Estimates from a network trained on simulations for materials that may not exist (not first-principles results).

ML-r2SCAN+rVV10 gives the interface between Cu(001) and BaWO4(101) (remark: this method failed a lab check) a work of separation of 0.53 J/m².